Properties predicted by machine learning for known or invented materials (not calculations).

Crystal, Symmetry, Theory, Result
CoAu2, I4/mmm, ML-DFT (r2SCAN), free-carrier plasma frequency 6.0 eV
Ca2Sc2Pb2O, I4/mmm, ML-r²SCAN+U, free-carrier plasma frequency 1.1 eV
Hf2ErLaC3, Cmmm, ML-DFT (r2SCAN), free-carrier plasma frequency 2.9 eV
Zn3V, P4/mmm, ML-DFT (r2SCAN), free-carrier plasma frequency 3.4 eV
Sc3Cu4Al2, C2/m, ML-DFT (r2SCAN), free-carrier plasma frequency 4.0 eV
Ag4MgZr3, I4/mmm, ML-DFT (r2SCAN), free-carrier plasma frequency 3.5 eV
Y6Ge2PTe3, C2/m, ML-r²SCAN+rVV10, free-carrier plasma frequency 2.9 eV
Zn8PdTi2, Cm, ML-DFT (r2SCAN), free-carrier plasma frequency 2.8 eV
BiAuRh, F-43m, ML-DFT (r2SCAN), free-carrier plasma frequency 6.0 eV
HfNi2Ir, Cmcm, ML-DFT (r2SCAN), free-carrier plasma frequency 3.6 eV
Mg6Cu9Ni8Te5Pt12, R3m, ML-DFT (r2SCAN), free-carrier plasma frequency 2.9 eV
Fe2Ni2Ga, R-3m, "ML-r²SCAN, from the Fermi surface", mean plasma frequency 6.1 eV